Values estimated by a neural network for possibly hypothetical materials (not calculations):

ML-r2SCAN with HSE06's shift gives melt-quenched amorphous Sb$_{57}$Ge$_{11}$S$_{23}$Te$_{9}$ (remark: a learned potential made the glass; this method failed a lab check) an estimated E$_{Tauc}$ of 0.35 eV.

ML-r2SCAN with HSE06's shift predicts that amorphous Ca67W18Y15 oxide (remark: a learned potential made the glass; this method failed a lab check) has an estimated E$_{Tauc}$ of 4.44 eV.

ML-r2SCAN with HSE06's shift gives melt-quenched amorphous Al$_{0.5}$La$_{0.23}$B$_{0.16}$Si$_{0.11}$O$_{1.131}$N$_{0.283}$ (remark: a learned potential made the glass; this method failed a lab check) an estimated E$_{Tauc}$ of 5.02 eV.

ML-r2SCAN with HSE06's shift gives amorphous Al73Te27 oxide (remark: a learned potential made the glass; this method failed a lab check) an estimated E$_{Tauc}$ of 4.16 eV.

ML-r2SCAN with HSE06's shift predicts that amorphous Si48Zn29W12S11 oxide (remark: a learned potential made the glass; this method failed a lab check) has an estimated E$_{Tauc}$ of 4.77 eV.

ML-r2SCAN with HSE06's shift predicts that melt-quenched amorphous 71Al$_{2}$O$_{3}$–21Lu$_{2}$O$_{3}$–8Bi$_{2}$O$_{3}$ (mol%) (remark: a learned potential made the glass; this method failed a lab check) has an estimated E$_{Tauc}$ of 4.67 eV.

ML-r2SCAN with HSE06's shift gives amorphous As23Ge26Te51 (remark: a learned potential made the glass; this method failed a lab check) an estimated E$_{Tauc}$ of 0.60 eV.

ML-r2SCAN with HSE06's shift gives melt-quenched amorphous Ge$_{8}$Si$_{4}$Se$_{88}$ (remark: a learned potential made the glass; this method failed a lab check) an estimated E$_{Tauc}$ of 1.59 eV.

ML-r2SCAN with HSE06's shift gives melt-quenched amorphous 67TiO$_{2}$–33ZrO$_{2}$ (mol%) (remark: a learned potential made the glass; this method failed a lab check) an estimated E$_{Tauc}$ of 4.13 eV.

ML-r2SCAN with HSE06's shift gives melt-quenched amorphous Ge$_{45}$Al$_{7}$Se$_{36}$Te$_{12}$ (remark: a learned potential made the glass; this method failed a lab check) an estimated E$_{Tauc}$ of 0.73 eV.

ML-r2SCAN with HSE06's shift predicts that melt-quenched amorphous 47.1Nb$_{2}$O$_{5}$–32.4TiO$_{2}$–13.2WO$_{3}$–7.4ZrO$_{2}$ (mol%) (remark: a learned potential made the glass; this method failed a lab check) has an estimated E$_{Tauc}$ of 4.08 eV.

ML-r2SCAN with HSE06's shift predicts that melt-quenched amorphous 66.7Al$_{2}$O$_{3}$–33.3BaO (mol%) (remark: a learned potential made the glass; this method failed a lab check) has an estimated E$_{Tauc}$ of 5.58 eV.

ML-r2SCAN with HSE06's shift gives melt-quenched amorphous 61.3TeO$_{2}$–23.1GeO$_{2}$–11.6Nb$_{2}$O$_{5}$–4Bi$_{2}$O$_{3}$ (mol%) (remark: a learned potential made the glass; this method failed a lab check) an estimated E$_{Tauc}$ of 3.74 eV.

ML-r2SCAN with HSE06's shift predicts that amorphous Sb81N19 oxynitride with 57% N (remark: a learned potential made the glass; this method failed a lab check) has an estimated E$_{Tauc}$ of 2.67 eV.

ML-r2SCAN with HSE06's shift gives melt-quenched amorphous Nb$_{11}$Te$_{89}$ (remark: a learned potential made the glass; this method failed a lab check) an estimated E$_{Tauc}$ of 0.61 eV.

ML-r2SCAN with HSE06's shift predicts that melt-quenched amorphous 85.7SiO$_{2}$–9.7Al$_{2}$O$_{3}$–4.6Sc$_{2}$O$_{3}$ (mol%) (remark: a learned potential made the glass; this method failed a lab check) has an estimated E$_{Tauc}$ of 6.41 eV.

ML-r2SCAN with HSE06's shift predicts that amorphous Au53Si33Y14 oxide (remark: a learned potential made the glass; this method failed a lab check) has an estimated E$_{Tauc}$ of 3.60 eV.

ML-r2SCAN with HSE06's shift predicts that amorphous Hf75Zr22Ti3 oxide (remark: a learned potential made the glass; this method failed a lab check) has an estimated E$_{Tauc}$ of 4.85 eV.

ML-r2SCAN with HSE06's shift predicts that melt-quenched amorphous 75.8SiO$_{2}$–24.2P$_{2}$O$_{5}$ (mol%) (remark: a learned potential made the glass; this method failed a lab check) has an estimated E$_{Tauc}$ of 7.70 eV.

ML-r2SCAN with HSE06's shift predicts that melt-quenched amorphous 76.5ZrO$_{2}$–19.8Bi$_{2}$O$_{3}$–2.5B$_{2}$O$_{3}$–1.2Nb$_{2}$O$_{5}$ (mol%) (remark: a learned potential made the glass; this method failed a lab check) has an estimated E$_{Tauc}$ of 3.88 eV.

ML-r2SCAN with HSE06's shift gives melt-quenched amorphous 51.9ZrO$_{2}$–40BaO–8.1Nb$_{2}$O$_{5}$ (mol%) (remark: a learned potential made the glass; this method failed a lab check) an estimated E$_{Tauc}$ of 4.89 eV.

ML-r2SCAN with HSE06's shift gives melt-quenched amorphous Si$_{0.56}$Al$_{0.41}$Y$_{0.03}$O$_{1.166}$N$_{0.41}$ (remark: a learned potential made the glass; this method failed a lab check) an estimated E$_{Tauc}$ of 5.46 eV.

ML-r2SCAN with HSE06's shift gives melt-quenched amorphous Ge$_{12}$Te$_{17}$Se$_{71}$ (remark: a learned potential made the glass; this method failed a lab check) an estimated E$_{Tauc}$ of 1.25 eV.

ML-r2SCAN with HSE06's shift predicts that amorphous Hf92Ba8 oxide (remark: a learned potential made the glass; this method failed a lab check) has an estimated E$_{Tauc}$ of 5.50 eV.

ML-r2SCAN with HSE06's shift gives amorphous Hf78Lu22 oxynitride with 8% N (remark: a learned potential made the glass; this method failed a lab check) an estimated E$_{Tauc}$ of 4.45 eV.

ML-r2SCAN with HSE06's shift gives melt-quenched amorphous Ge$_{26}$Te$_{44}$Se$_{26}$S$_{4}$ (remark: a learned potential made the glass; this method failed a lab check) an estimated E$_{Tauc}$ of 0.88 eV.

ML-r2SCAN with HSE06's shift predicts that melt-quenched amorphous Hf$_{0.48}$Zr$_{0.27}$La$_{0.25}$O$_{1.685}$N$_{0.127}$ (remark: a learned potential made the glass; this method failed a lab check) has an estimated E$_{Tauc}$ of 4.30 eV.

ML-r2SCAN with HSE06's shift predicts that melt-quenched amorphous Te$_{52}$Ge$_{4}$Se$_{44}$ (remark: a learned potential made the glass; this method failed a lab check) has an estimated E$_{Tauc}$ of 0.74 eV.

ML-r2SCAN with HSE06's shift predicts that melt-quenched amorphous 34.9ZrO$_{2}$–16.3La$_{2}$O$_{3}$–25.6TiO$_{2}$–23.3HfO$_{2}$ (mol%) (remark: a learned potential made the glass; this method failed a lab check) has an estimated E$_{Tauc}$ of 4.57 eV.

ML-r2SCAN with HSE06's shift predicts that melt-quenched amorphous Si$_{0.52}$B$_{0.32}$Ge$_{0.16}$O$_{0.649}$N$_{0.794}$ (remark: a learned potential made the glass; this method failed a lab check) has an estimated E$_{Tauc}$ of 4.40 eV.

ML-r2SCAN with HSE06's shift gives melt-quenched amorphous 60HfO$_{2}$–21ZrO$_{2}$–19TiO$_{2}$ (mol%) (remark: a learned potential made the glass; this method failed a lab check) an estimated E$_{Tauc}$ of 4.37 eV.

ML-r2SCAN with HSE06's shift predicts that melt-quenched amorphous 96.9ZrO$_{2}$–3.1P$_{2}$O$_{5}$ (mol%) (remark: a learned potential made the glass; this method failed a lab check) has an estimated E$_{Tauc}$ of 5.09 eV.